# Surrogate-model predictions for real and hypothetical materials (not calculations)

According to ML-r2SCAN+rVV10, C6H15N3O7 (No. 156) has an electron effective mass of 7.0 m0.